Estimated by a model fitted to DFT

crystal; symmetry; case; functional; binding energy ((F_O-P_O)[−2] formed from F_O[−1] + P_O[−1], energy released on pairing) [eV]
polar orthorhombic hafnium oxide; Pca21, orthorhombic; (P_O + F_O) complex; ML-estimated hybrid DFT (HSE06); 0.4